Rough figures, taken from calculations and perturbed at random.

For a system consisting of aluminum substituted for gallium or indium at the interface between In0.5Ga0.5As and the InP(001) substrate (0.72×10¹⁴ atoms/cm²), the approximate r²SCAN E_seg (relative to bulk InP) is about -0.02 eV.
Next is boron substituted for germanium or silicon at the interface of Si0.75Ge0.25 grown on Si(001) (0.84×10¹⁴ atoms/cm²) (remark: the alloy is an ordered stand-in), where approximate r²SCAN puts the interface segregation energy E_seg with respect to bulk Si at about -0.09 eV.
This section concerns oxygen substituted for arsenic or phosphorus at the interface between In0.5Al0.5As and the InP(001) substrate (1.43×10¹⁴ atoms/cm²), whose E_seg (relative to bulk In0.5Al0.5As) in approximate HSE is about 0.47 eV.
For Sn substituting for Ge or Si at the Ge/Si(110) heterointerface (1.59×10¹⁴ atoms/cm²), the interface segregation energy E_seg with respect to bulk Si at the approximate r²SCAN level of theory is about 0.0 eV.
The E_seg (relative to bulk Si0.75Ge0.25) that approximate r²SCAN assigns to indium substituted for germanium or silicon at the interface of Si0.75Ge0.25 grown on Si(110) (1.19×10¹⁴ atoms/cm²) (remark: the alloy is an ordered stand-in) is 0.04 eV.
Note on Te_Ge or Te_Si at the Ge/Si0.25Ge0.75(001) heterointerface (0.79×10¹⁴ atoms/cm²) (remark: the alloy is an ordered stand-in): interface segregation energy E_seg with respect to bulk Ge with approximate r²SCAN is about 0.02 eV.
The short answer is that the approximate HSE interface segregation energy E_seg with respect to bulk Si for carbon substituted for germanium or silicon at the interface of Si0.75Ge0.25 grown on Si(110) (1.19×10¹⁴ atoms/cm²) (remark: the alloy is an ordered stand-in) is about -0.04 eV.
The approximate r²SCAN number for the E_seg (relative to bulk Si0.75Ge0.25) of sulfur substituted for germanium or silicon at the interface of Si0.75Ge0.25 grown on Si(110) (0.6×10¹⁴ atoms/cm²) (remark: the alloy is an ordered stand-in) is about 0.1 eV.
Applied to germanium substituted for aluminum or gallium at the interface between Al0.5Ga0.5As and the GaAs(001) substrate (0.78×10¹⁴ atoms/cm²), approximate r²SCAN gives the E_seg (relative to bulk GaAs) as 0.02 eV.
The E_seg (relative to bulk Si0.5Ge0.5) for the Si0.5Ge0.5/Si(110) heterojunction with H incorporated interstitially at the interface (1.19×10¹⁴ atoms/cm²) (remark: the alloy is an ordered stand-in), according to approximate r²SCAN, is -0.1 eV.
As for substitutional N on the As site at the In0.5Al0.5As/In0.5Ga0.5As(001) interface (1.44×10¹⁴ atoms/cm²), the E_seg (relative to bulk In0.5Ga0.5As) with approximate r²SCAN comes out at -0.69 eV.
Evaluating the E_seg (relative to bulk Si0.5Ge0.5) for Cl as an interstitial at the interface of Si0.5Ge0.5 on Si(001) (1.69×10¹⁴ per cm²) (remark: the alloy is an ordered stand-in) with approximate HSE gives about -0.1 eV.
For the Si0.5Ge0.5/Ge(001) heterojunction with H incorporated interstitially at the interface (1.55×10¹⁴ atoms/cm²) (remark: the alloy is an ordered stand-in), approximate r²SCAN gives the E_seg (relative to bulk Si0.5Ge0.5) as about 0.09 eV.
